Estimated by a model fitted to DFT

{"formula": "Pm-3m YB6(110) on Fm-3m CsH(100)", "xc": "ML-predicted r²SCAN+rVV10", "remark": "this method failed a lab check: work of separation", "interfacial work of separation [J m-2]": 1.09}
{"formula": "Pm-3m NbIr3(110) on Cmcm YSi(111)", "xc": "ML-predicted r²SCAN+rVV10", "interfacial work of separation [J m-2]": 4.24}
{"formula": "hexagonal C(0001) on an orthorhombic BaAu2P4(001) substrate", "xc": "ML-predicted r²SCAN+rVV10", "remark": "this method failed a lab check: work of separation", "interfacial work of separation [J m-2]": 0.31}
{"formula": "P6/mmm LaGa2(10-12) on I41/amd Sn(110)", "xc": "ML-predicted r²SCAN+rVV10", "interfacial work of separation [J m-2]": 1.94}
{"formula": "Sn(100)/Ga2O3(0001) (corundum type) interface", "xc": "ML-predicted r²SCAN+rVV10", "remark": "this method failed a lab check: a work of adhesion's change between two substrates", "interfacial work of separation [J m-2]": 0.8}
{"formula": "cubic Nb3Te(110) on a cubic Au(110) substrate", "xc": "ML-predicted r²SCAN+rVV10", "interfacial work of separation [J m-2]": 4.2}
{"formula": "tetragonal Ni2B(211) on a tetragonal CoPt(100) substrate", "xc": "ML-predicted r²SCAN+rVV10", "interfacial work of separation [J m-2]": 4.2}
{"formula": "orthorhombic ScGe2(010) on a monoclinic NbTe2(20-1) substrate", "xc": "ML-predicted r²SCAN+rVV10", "interfacial work of separation [J m-2]": 1.38}
{"formula": "Fd-3m Ge(100) on P63/mmc MnTe(10-12)", "xc": "ML-predicted r²SCAN+rVV10", "interfacial work of separation [J m-2]": 1.11}
{"formula": "P4/mcc NbTe4(110) on Pm-3m TiRe(110)", "xc": "ML-predicted r²SCAN+rVV10", "interfacial work of separation [J m-2]": 2.58}
{"formula": "hexagonal Ti2AlC(0001) on a cubic PbSe(100) substrate", "xc": "ML-predicted r²SCAN+rVV10", "remark": "this method failed a lab check: work of separation", "interfacial work of separation [J m-2]": 3.13}
{"formula": "cubic NbIr3(100) on an orthorhombic Zn2SnO4(001) [spinel (100)] substrate", "xc": "ML-predicted r²SCAN+rVV10", "remark": "this method failed a lab check: work of separation", "interfacial work of separation [J m-2]": 2.63}
{"formula": "tetragonal HgI2(001) on a tetragonal CuGaTe2(110) substrate", "xc": "ML-predicted r²SCAN+rVV10", "interfacial work of separation [J m-2]": 0.24}
{"formula": "rhombohedral LaCuO3(10-14) on a hexagonal MoC(11-20) substrate", "xc": "ML-predicted r²SCAN+rVV10", "interfacial work of separation [J m-2]": 4.06}
{"formula": "tetragonal Ta2Si(101) on a cubic Ag(111) substrate", "xc": "ML-predicted r²SCAN+rVV10", "interfacial work of separation [J m-2]": 2.56}
{"formula": "cubic LiF(100) on a trigonal Cs2PtC2(11-20) substrate", "xc": "ML-predicted r²SCAN+rVV10", "interfacial work of separation [J m-2]": 0.37}
{"formula": "hexagonal Ho(0001) on a hexagonal Ti2AlC(0001) substrate", "xc": "ML-predicted r²SCAN+rVV10", "interfacial work of separation [J m-2]": 3.15}
{"formula": "I4/mmm In(001) on Cmcm CaAg(111)", "xc": "ML-predicted r²SCAN+rVV10", "interfacial work of separation [J m-2]": 1.47}
{"formula": "TiSi2(001) [Fddd] on a monoclinic MoO2(010) substrate", "xc": "ML-predicted r²SCAN+rVV10", "interfacial work of separation [J m-2]": 2.39}
{"formula": "tetragonal CuAlS2(110) on a cubic Gd2Ti2O7(110) substrate", "xc": "ML-predicted r²SCAN+rVV10", "interfacial work of separation [J m-2]": 0.88}
{"formula": "Ir(001) on VC(110) (rock salt structure)", "xc": "ML-predicted r²SCAN+rVV10", "remark": "this method has passed no lab check, and failed one on pairs that react", "interfacial work of separation [J m-2]": 5.55}
{"formula": "F-43m BeTe(111)A on P63/mmc WSe2(0001)", "xc": "ML-predicted r²SCAN+rVV10", "interfacial work of separation [J m-2]": 0.23}
{"formula": "tetragonal NbIr(110) on a cubic Ge(100) substrate", "xc": "ML-predicted r²SCAN+rVV10", "remark": "this method failed a lab check: work of separation", "interfacial work of separation [J m-2]": 4.19}
{"formula": "I-42d CuAlTe2(110) on I-42m Cu2CdGeTe4(110)", "xc": "ML-predicted r²SCAN+rVV10", "interfacial work of separation [J m-2]": 0.8}
{"formula": "I4/mcm Hf2Si(101) on I4/mmm WSi2(101)", "xc": "ML-predicted r²SCAN+rVV10", "interfacial work of separation [J m-2]": 3.87}
{"formula": "Os(0001)/tugarinovite-structured WO2(100) interface", "xc": "ML-predicted r²SCAN+rVV10", "remark": "this method has passed no lab check, and failed one on pairs that react", "interfacial work of separation [J m-2]": 2.28}
{"formula": "hexagonal Ru(10-11) on a tetragonal Mo5Si3(100) substrate", "xc": "ML-predicted r²SCAN+rVV10", "interfacial work of separation [J m-2]": 5.2}
{"formula": "tetragonal Ti5Si4(001) on a rhombohedral IrF3(10-11) substrate", "xc": "ML-predicted r²SCAN+rVV10", "remark": "this method failed a lab check: work of separation", "interfacial work of separation [J m-2]": 4.46}
{"formula": "monoclinic NiPS3(001) on a cubic ZnFe2O4(111) substrate", "xc": "ML-predicted r²SCAN+rVV10", "interfacial work of separation [J m-2]": 0.65}
{"formula": "cubic HfC(100) on an orthorhombic NiB(010) substrate", "xc": "ML-predicted r²SCAN+rVV10", "interfacial work of separation [J m-2]": 2.53}
{"formula": "cubic Li(100) on a monoclinic CoGe(110) substrate", "xc": "ML-predicted r²SCAN+rVV10", "interfacial work of separation [J m-2]": 2.25}
{"formula": "cubic ScPt3(111) on a tetragonal Mo5Si3(101) substrate", "xc": "ML-predicted r²SCAN+rVV10", "interfacial work of separation [J m-2]": 4.11}